{"compound": "InAlAs (50% In)–Zn₀.₁₂₅Cd₀.₅₆₂₅Mg₀.₃₁₂₅S₀.₅Se₀.₅ heterointerface grown on InP(001)", "method": "ML-HSE06 + SOC", "remark": "this method failed a lab check", "conduction band lineup (Zn₀.₁₂₅Cd₀.₅₆₂₅Mg₀.₃₁₂₅S₀.₅Se₀.₅ measured from In₀.₅Al₀.₅As) [eV]": -0.22}